Approximate values from a learned model for materials that may not exist:

- Mn3MoW2O9 [Fdd2]: ML-r2SCAN+U and HSE06 total (electronic + ionic) dielectric constant 22.0
- ordered Ba2Ta0.6Nb0.4TlO6 [I4/m]: ML-r2SCAN meta-GGA total (electronic + ionic) dielectric constant 54.6
- Hf2Nb2O7 [P-1]: ML-r2SCAN+U and HSE06 total (electronic + ionic) dielectric constant 17.0
- La3CuSiS7 [P6_3]: ML-r2SCAN and r2SCAN+rVV10 total (electronic + ionic) dielectric constant 14.5
- ordered MgAl0.5In3.5Ga6O16 [P6_3/mmc]: ML-HSE06 hybrid DFT total (electronic + ionic) dielectric constant 11.2
- Fe2Ti8O19 [Amm2]: ML-r2SCAN+U and HSE06 total (electronic + ionic) dielectric constant 60.9
- Ti2V3O10 [Pmn2_1]: ML-r2SCAN+U and HSE06 total (electronic + ionic) dielectric constant 103
- UTiI3Cl3 [P-1]: ML-r2SCAN+U+rVV10 and HSE06 total (electronic + ionic) dielectric constant 6.9
- Ca2Hf7O16 [Cc]: ML-r2SCAN meta-GGA total (electronic + ionic) dielectric constant 21.5
- ordered Mg4FeCoSe0.5S5.5 [P-1]: ML-r2SCAN and HSE06 total (electronic + ionic) dielectric constant 14.9
- Cs2Rb2OI2 [I4/mmm]: ML-r2SCAN meta-GGA total (electronic + ionic) dielectric constant 8.2
- InCrF6 [R-3]: ML-r2SCAN+U and HSE06 total (electronic + ionic) dielectric constant 5.49